| compound | theory | remark | mass density [g/cm^3] |
|---|---|---|---|
| amorphous Fe63P22Y15 | ML-r²SCAN | a learned potential made the glass | 6.25 |
| non-crystalline Si0.83Y0.15Al0.02O1.42N0.33 | ML-r2SCAN+rVV10 | a learned potential made the glass | 2.92 |